According to ML-r2SCAN+rVV10, amorphous silicon oxynitride (SiO1.797N0.135) (remark: a learned potential made the glass) has an E of 81 GPa. At the ML-r2SCAN+rVV10 level, trigonal Al2InSb3 (P3m1) (remark: without LO-TO splitting) shows a highest Γ-point phonon frequency of 329 1/cm. At the ML-r2SCAN with HSE06 band edges level, a fluorine atom occupying a selenium lattice site in orthorhombic Ga2AlBaSe3S2 (Ama2) (Δμ at the growth limit of lowest defect ΔH_f) (remark: further charges may be stable) shows a defect formation energy E^f for a mid-gap Fermi level of 1.38 eV. At the ML-HSE06 level, a lithium atom occupying a cadmium lattice site in tetragonal InCd2AgSe4 (I-42m) (remark: further charges may be stable) shows an E(0/1-) - E_VBM of 0.04 eV. According to ML-r2SCAN+rVV10, the Al-terminated V2AlC(0001) (211 MAX structure)/Mg(0001) interface (remark: this method failed a lab check) has an ideal work of separation of 1.79 J/m2. According to ML-HSE06 + spin-orbit coupling, the interface of AlSb0.6875As0.3125 with Al0.625Ga0.375As0.4375Sb0.5625 on a (001) In0.1875Ga0.8125As substrate (remark: this method failed a lab check) has a conduction band step from AlAs0.3125Sb0.6875 to Al0.625Ga0.375As0.4375Sb0.5625 of 0.19 eV. According to ML-r2SCAN+rVV10, orthorhombic MnSbSe2(101) surface (Pnma) (from the bulk band edges) has an ionization potential (IP) of 4.93 eV. At the ML model of a dielectric-dependent hybrid + spin-orbit coupling level, PbHf0.75Sn0.25O3/AgNbO3 on BaZr0.75Ti0.25O3(001) (remark: this method failed a lab check) shows a valence band step from AgNbO3 to PbHf0.75Sn0.25O3 of -0.11 eV. At the ML-r2SCAN+rVV10 level, triclinic C24H18Br4Cd2N12 (P-1) shows a ΔH_f of 0.00 eV per atom. According to an ML model of a dielectric-dependent hybrid + spin-orbit coupling, the interface of Pb0.5Ba0.5TiO3 with Pb0.5Ba0.5ZrO3 on a (001) KTa0.25Nb0.75O3 substrate (remark: this method failed a lab check) has a conduction band step from Ba0.5Pb0.5TiO3 to Ba0.5Pb0.5ZrO3 of 1.27 eV. According to ML-r²SCAN, TaCoRu (P63/mmc) has a modulus of elasticity in shear of 116 GPa. At the ML-r²SCAN level, monoclinic tetraboron carbide(101) surface (Cc) shows an ionization potential (IP) of 5.51 eV. According to ML-r2SCAN with hybrid band edges, a-Sc2O3/1L WSe2 (remark: a learned potential made the glass; this method failed a lab check) has a conduction band step from WSe2 to Sc2O3 of 2.01 eV. According to ML-r²SCAN, rhombohedral Mo2MgCuN3 (R-3m) has a bulk modulus B_0 of 242 GPa. According to ML-r2SCAN+rVV10, amorphous Al0.67B0.26Si0.07O1.53 (remark: a learned potential made the glass) has an E of 119 GPa. At the ML-PBEsol level, tetragonal AgIr3Sb2 (I4_1md) shows a ΔH_f of 0.05 eV per atom. According to ML-r²SCAN, monoclinic AgGeAs(11-1) surface (C2) has a workfunction of 4.70 eV. At the ML-r²SCAN level, Cu alloyed with H (T = 500 K) shows an intergranular segregation free energy of -0.22 eV. At the ML-r2SCAN with HSE06 band edges level, Hf2Pd on Ga2AsSb(001) (remark: this method failed a lab check) shows an n-type barrier height of 0.02 eV. According to ML-r²SCAN, Rh as a dilute alloying solute in bcc elemental chromium has a solution energy referenced to the solute's elemental chemical potential of 0.19 eV. At the ML-r2SCAN+rVV10 level, amorphous Si66Cu34 oxynitride with 29% N (remark: a learned potential made the glass) shows an E of 100 GPa. At the ML-r2SCAN+rVV10 level, amorphous aluminum barium indium boron oxynitride (Al0.36Ba0.28In0.24B0.12O1.058N0.201) (remark: a learned potential made the glass) shows an E of 69 GPa. According to ML-r²SCAN, a neutral O vacancy in Hf9SnO20 (C2/m) (O-rich) has an energy of formation of 4.55 eV. At the ML-r²SCAN level, tetragonal HfC2(114) surface (I4/mcm) shows a workfunction of 3.39 eV.